Compound, Functional, Remark, Electron Schottky barrier [eV]
V2B3/N-terminated diamond (100) Schottky junction, ML-r2SCAN with HSE06 band edges, this method failed a lab check, 3.4
RhSn2/ZnSe (001) Schottky junction, ML-r2SCAN with HSE06 band edges, this method failed a lab check, 1.1
Ti3Ga on AlN(0001), ML-r2SCAN with HSE06 band edges, this method failed a lab check, 2.8
HfSn/GaN (10-10) Schottky junction, ML-r2SCAN with HSE06 band edges, this method failed a lab check, 0.5
TiIr/Cd2SeTe (110) Schottky junction, ML-r2SCAN with HSE06 band edges, this method failed a lab check, -0.2
TiAl/AlGaN2 (10-10) Schottky junction, ML-r2SCAN with HSE06 band edges, this method failed a lab check, 1.5
ErSb/SiGe (110) Schottky junction, ML-r2SCAN with HSE06 band edges, this method failed a lab check; 4f levels left out, 0.7
Ni2Si on AlGaN2(10-10), ML-r2SCAN with HSE06 band edges, this method failed a lab check, 1.8
MoPt2Si3/6H-SiC (000-1) Schottky junction, ML-r2SCAN with HSE06 band edges, this method failed a lab check, 1.1
AuAl2 on Ge(110), ML-r2SCAN with HSE06 band edges, this method failed a lab check, 0.7
CuTe on ZnO(10-10), ML-r2SCAN with HSE06 band edges, this method failed a lab check, 0.5
BeAu on Si(110), ML-r2SCAN with HSE06 band edges, this method failed a lab check, 0.7
ZrGa/ZnTe (110) Schottky junction, ML-r2SCAN with HSE06 band edges, this method failed a lab check, 1.0
CuS/diamond (110) Schottky junction, ML-r2SCAN with HSE06 band edges, this method failed a lab check, 3.7
PdSn3/AlGaAs2 (001) Schottky junction, ML-r2SCAN with HSE06 band edges, this method failed a lab check, 1.0
Zr2Si/InGaAs2 (001) Schottky junction, ML-r2SCAN with HSE06 band edges, this method failed a lab check, -0.1